Learned estimates of DFT results for possibly hypothetical materials (not calculations)

According to ML-r2SCAN+rVV10, Hf₀.₅₉Zr₀.₃₂Y₀.₀₉O₁.₉₅₅ glass (remark: a learned potential made the glass) has a density of 7.8 g/cm^3.